AgMn2InS4 (space group No. 160)
functional: ML-r2SCAN meta-GGA
ε(0): 12.4

Ca2AuP (space group No. 8)
functional: ML-r2SCAN meta-GGA
ε(0): 24.6

Li3PO4 (space group P-43n)
functional: ML-r2SCAN meta-GGA
ε(0): 5.34

CrSeO4 (space group Cmce)
functional: ML-r2SCAN meta-GGA
ε(0): 8.5

K3Na2Cu3Ti4O12 (space group No. 12)
functional: ML-r2SCAN+U
ε(0): 18.3

Sr5PbNb36O96 (space group No. 6)
functional: ML-r2SCAN and HSE06
ε(0): 36.9

Na5Ca6GaSi2S9 (space group P-1)
functional: ML-r2SCAN meta-GGA
ε(0): 12.7

NaMg6Ti2GaO12 (space group P-1)
functional: ML-r2SCANh
ε(0): 16.4